# Surrogate-model predictions for known or invented materials (not first-principles results)

ML-r2SCAN meta-GGA run on Li3CaCeBiS6 [R3m] finished: r2SCAN high-frequency relative permittivity = 6.8
ML-HSE06 hybrid DFT run on BaYO(BO3) [P-62m] finished: electronic part of the relative permittivity (ε_el) = 3.2
ML-r2SCAN meta-GGA run on perovskite erbium orthochromite finished: r2SCAN high-frequency relative permittivity = 5.1
ML-r2SCAN meta-GGA run on Ba2OSe [Pnma] finished: r2SCAN high-frequency relative permittivity = 4.6
ML-r2SCAN meta-GGA run on Dy3Ga5O12 [Ia-3d] finished: electronic part of the relative permittivity (ε_el) = 3.8
ML-r2SCANh run on Mg9CdInGa28SiAs37 [I-4] finished: electronic part of the relative permittivity (ε_el) = 10
ML-r2SCAN and PBEsol run on Cs2LiGdTe2O2 [Cc] finished: electronic part of the relative permittivity (ε_el) = 5.9
ML-r2SCAN meta-GGA run on potassium scandium tetrafluoride [C2/m] finished: electronic part of the relative permittivity (ε_el) = 2.1